Task: estimate the ML-r²SCAN result for cubic ZnBe₄Pt (F4̄3m, #216).
Answer: plasma frequency 3.6 eV

Task: estimate the ML-r²SCAN on a learned potential's paths result for migration of the oxygen vacancy in orthorhombic W₃Rb₄Cs₂O₁₂ (Cmmm, #65) (ion charge: -2, path: the easiest).
Answer: migration barrier 0.6 eV

Q: What does ML-r²SCAN+rVV10 give for triclinic C₁₈H₁₅CrNO₃ (P1̄, #2)?
A: The hole mass is 25 m_e.

Q: What does ML-r²SCAN+rVV10 give for amorphous Ti50Hf37Ta13 oxide (remark: a learned potential made the glass)?
A: The density is 6.7 g/cm³.

Q: What does ML-r²SCAN give for Cs3VO4 (Pnma)?
A: The static permittivity is 9.

Task: estimate the ML-r²SCAN result for the (111̄) face of monoclinic Ta₂HfY₂Ge₄ (P2₁/c, #14).
Answer: surface energy 1.7 J/m2

Q: What does ML-r²SCAN+U give for orthorhombic VNiCuO₄ (Imma, #74)?
A: The energy of formation is -1.6 eV/atom.

Q: What does ML-r²SCAN give for a-ZrO₂ with an Ir₃Zr metal gate, interfacial oxygen 7 nm⁻² (remark: a learned potential made the glass)?
A: The unrelaxed work of separation is 3.7 J/m².

Task: estimate the ML-HSE06 result for Ba2ThO4 (P42/ncm).
Answer: static permittivity 23

Task: estimate the ML-r²SCAN result for Mn2AlGa2Si2 (P-6m2).
Answer: phonon-limited resistivity at 300 K 44 μΩ cm

Task: estimate the ML-r²SCAN+rVV10 with HSE06 band edges result for a silver monovacancy in monoclinic AgY₂SeS₂Cl (Cc, #9) (at the allowed chemical potentials that minimize its formation energy) (remark: further charges may be stable).
Answer: formation energy with Fermi level in mid gap 0.0 eV

Q: What does ML-r²SCAN+rVV10 give for ML GaSe contacted by Pd(110)?
A: The unrelaxed work of separation is 1.2 J/m².

Q: What does an ML model of the study of adsorption in HSE06 (starting from r²SCAN's structures) give for the (011) surface of ZrTiZnPdW2 (Imma)?
A: The adsorption energy of H by HSE06 is -1.0 eV.

Task: estimate the ML-r²SCAN result for monoclinic Mg₃B₄Sn₄ (P2/m, #10).
Answer: estimated band gap 0.0 eV

Q: What does ML-RPBE give for the (20-21) surface of Hf6ZnSn2 (P-62m)?
A: The adsorption energy of OOH by RPBE is 1.5 eV.

Task: estimate the ML-r²SCAN+rVV10 with HSE06 band edges result for the corundum-type Al₂O₃(112̄0)/Cu₃Au(111) interface.
Answer: electron barrier 3.4 eV